Values estimated by a neural network for materials that may not exist:

[ML-r²SCAN] tetragonal Ca-Ag-In compound CaAgIn6 (No. 123), (113)-oriented surface: vacuum work function = 4.01 eV
[ML-r²SCAN] LaSc2Ce4Au7 (R-3m), (0001) surface: vacuum work function = 2.64 eV